Estimates, from a fitted model

For each compound: ML-estimated refraction index; ML-estimated Debye temperature [K]; ML-estimated volume per atom [Å³ per atom]; ML-estimated thermal conductivity k [W/(m K)]; ML-estimated shear modulus [GPa]
CuGaSiO4(OH) = 1.77, 515, 10.34, 3.9, 53
Na2Mg2S3O12 = 1.54, 517, 11.60, 2.6, 36.0
K2PbBr6 = 1.97, 123, 33.9, 0.48, 5.9
CaCl3H4N = 1.63, 288, 15.55, 1.4, 10.7
BaTiO2.9Te0.1 = 2.43, 404, 13.34, 2.7, 70
Sr3NiH7NCl6 = 1.73, 273, 16.82, 1.1, 15.1
La0.9Y0.1As = 3.54, 268, 28.5, 2.0, 39.9
SnGa6S10 = 2.40, 275, 22.8, 1.3, 20.7